| crystal | space group | theory | remark | highest optical phonon frequency at Γ [cm⁻¹] |
|---|---|---|---|---|
| Ga6SbAsSe3S3 | R3m | ML-r²SCAN | without LO-TO splitting | 348 |
| Ge6Sc4Zr3 | No. 166 | ML-r²SCAN | without LO-TO splitting | 275 |
| AlCdIrO6 | No. 149 | ML-r²SCAN | without LO-TO splitting | 745 |
| CuHgO4Sr2 | No. 123 | ML-r²SCAN | without LO-TO splitting | 631 |
| La2NI2F | Ibam | ML-r²SCAN+U+rVV10 | without LO-TO splitting | 518 |
| As5Ga2 | No. 87 | ML-r²SCAN+rVV10 | without LO-TO splitting | 268 |
| Na2O25Si12 | No. 1 | ML-HSE | without LO-TO splitting | 1277 |
| Br3Cl3Mo2N2 | No. 2 | ML-r²SCAN+rVV10 | without LO-TO splitting | 1236 |